Within ML-r2SCAN+U, the Ba_Y–Y_Ba double antisite in Ba4Sr2Y6O15 (Cc) (charge: 0) is found to have an energy to exchange two nearby atoms of 1.51 eV.